ML SnSe2/Pd(110) by ML-r²SCAN+rVV10 → ideal work of separation (unrelaxed) 2.33 J/m2
ML PtTe2/Cd(10-10) by ML-r²SCAN+rVV10 → ideal work of separation (unrelaxed) 0.52 J/m2
ML ZrS3/Pd(111) by ML-r²SCAN+rVV10 → ideal work of separation (unrelaxed) 1.81 J/m2
ML WSSe (S side down)/IrTe2 by ML-r²SCAN+rVV10 → ideal work of separation (unrelaxed) 0.31 J/m2
ML ZrNCl/TiTe2 by ML-r²SCAN+rVV10 → ideal work of separation (unrelaxed) 0.22 J/m2
ML SnO/CoSi2(110) by ML-r²SCAN+rVV10 → ideal work of separation (unrelaxed) 1.43 J/m2
ML BiOCl/CoSi2(111) by ML-r²SCAN+rVV10 → ideal work of separation (unrelaxed) 0.26 J/m2
ML TiS3/Ni(100) by ML-r²SCAN+rVV10 → ideal work of separation (unrelaxed) 3.44 J/m2
monolayer BiOI on 1T-TaS2 by ML-r²SCAN+rVV10 → ideal work of separation (unrelaxed) 0.25 J/m2
monolayer InSe on Pb(111) by ML-r²SCAN+rVV10 → ideal work of separation (unrelaxed) 0.35 J/m2
ML BiOI/TaC(100) by ML-r²SCAN+rVV10 → ideal work of separation (unrelaxed) 0.48 J/m2
ML MoSSe (S side down)/Ni(100) by ML-r²SCAN+rVV10 → ideal work of separation (unrelaxed) 1.79 J/m2
ML WS2/ZrSiTe by ML-r²SCAN+rVV10 → ideal work of separation (unrelaxed) 0.28 J/m2
ML MoSi2N4/Ru(11-20) by ML-r²SCAN+rVV10 → ideal work of separation (unrelaxed) 0.86 J/m2
ML HfS2/TaC(100) by ML-r²SCAN+rVV10 → ideal work of separation (unrelaxed) 1.04 J/m2
ML MoSSe (Se side down)/Rh(111) by ML-r²SCAN+rVV10 → ideal work of separation (unrelaxed) 1.40 J/m2
ML MoSSe (Se side down)/In(101) by ML-r²SCAN+rVV10 → ideal work of separation (unrelaxed) 0.44 J/m2
ML h-BN/TiS2 by ML-r²SCAN+rVV10 → ideal work of separation (unrelaxed) 0.27 J/m2
ML MoSe2/Td-MoTe2 by ML-r²SCAN+rVV10 → ideal work of separation (unrelaxed) 0.27 J/m2
monolayer Sb2Te3 on Rh(100) by ML-r²SCAN+rVV10 → ideal work of separation (unrelaxed) 3.07 J/m2
ML MoSi2N4/Ag(110) by ML-r²SCAN+rVV10 → ideal work of separation (unrelaxed) 0.43 J/m2
ML SnO/Pd(100) by ML-r²SCAN+rVV10 → ideal work of separation (unrelaxed) 2.52 J/m2
ML PbI2/ZrSiTe by ML-r²SCAN+rVV10 → ideal work of separation (unrelaxed) 0.19 J/m2
ML MoTe2/NbS2 by ML-r²SCAN+rVV10 → ideal work of separation (unrelaxed) 0.37 J/m2
ML α-In2Se3 (tetrahedral In down)/Mo(111) by ML-r²SCAN+rVV10 → ideal work of separation (unrelaxed) 4.82 J/m2
ML GaS/Pd(110) by ML-r²SCAN+rVV10 → ideal work of separation (unrelaxed) 1.31 J/m2
monolayer WSSe (S side down) on Sn(100) by ML-r²SCAN+rVV10 → ideal work of separation (unrelaxed) 0.39 J/m2
ML ZrS2/Ir(110) by ML-r²SCAN+rVV10 → ideal work of separation (unrelaxed) 2.36 J/m2
ML PbI2/Zn(0001) by ML-r²SCAN+rVV10 → ideal work of separation (unrelaxed) 0.26 J/m2
ML PdSe2/Hf(0001) by ML-r²SCAN+rVV10 → ideal work of separation (unrelaxed) 5.46 J/m2
ML MoSSe (Se side down)/Sb(0001) by ML-r²SCAN+rVV10 → ideal work of separation (unrelaxed) 0.24 J/m2
ML PtS2/AuIn2(111) by ML-r²SCAN+rVV10 → ideal work of separation (unrelaxed) 0.61 J/m2